amorphous In-Ga-Li-O (cation ratio In:Ga:Li = 63:24:13) by ML-r²SCAN (remark: a learned potential made the glass) -> static dielectric constant 14.5
Ti0.58Al0.42O1.79 glass by ML-r²SCAN (remark: a learned potential made the glass) -> static dielectric constant 19.4
Zr0.49Si0.42Y0.09O1.96 glass by ML-r²SCAN (remark: a learned potential made the glass) -> static dielectric constant 12.6
Al0.38Y0.35Hf0.27O1.64 glass by ML-r²SCAN (remark: a learned potential made the glass) -> static dielectric constant 15.3
Ge0.44Te0.27Sn0.16S0.13 glass by ML-r²SCAN (remark: a learned potential made the glass) -> static dielectric constant 34.0
silicon zirconium oxynitride glass (Zr/(Si+Zr) = 0.49, N/(N+O) = 0.19) by ML-r²SCAN (remark: a learned potential made the glass) -> static dielectric constant 12.7
Si0.57Al0.18Ti0.14Zn0.11O1.8 glass by ML-r²SCAN (remark: a learned potential made the glass) -> static dielectric constant 6.23
aluminum silicon yttrium oxynitride glass (Si/(Al+Si+Y) = 0.45, Y/(Al+Si+Y) = 0.05, N/(N+O) = 0.32) by ML-r²SCAN (remark: a learned potential made the glass) -> static dielectric constant 8.3
amorphous Ti49Ge29Te15Zr7 oxide by ML-r²SCAN (remark: a learned potential made the glass) -> static dielectric constant 17.4
Sn0.67Ga0.23Ge0.1O1.89 glass by ML-r²SCAN (remark: a learned potential made the glass) -> static dielectric constant 13.6
Si0.51Al0.43Zr0.06O1.78 glass by ML-r²SCAN (remark: a learned potential made the glass) -> static dielectric constant 5.98
amorphous Zr42Sc39Hf19 oxide by ML-r²SCAN (remark: a learned potential made the glass) -> static dielectric constant 22.1
amorphous Ta64Bi36 oxide by ML-r²SCAN (remark: a learned potential made the glass) -> static dielectric constant 23.7
amorphous Pd63Si37 oxide by ML-r²SCAN (remark: a learned potential made the glass) -> static dielectric constant 10.0
In0.39Ge0.27Ga0.19Sn0.15O1.71 glass by ML-r²SCAN (remark: a learned potential made the glass) -> static dielectric constant 12.9
Si0.53Hf0.29Al0.18O1.91 glass by ML-r²SCAN (remark: a learned potential made the glass) -> static dielectric constant 7.33